Estimated by a model fitted to DFT

- film of orthorhombic Ag3Sn(100) on hexagonal Na3As(10-10): ML-r2SCAN+rVV10 (remark: this method failed a lab check: work of separation) work of interfacial separation 0.7 J/m²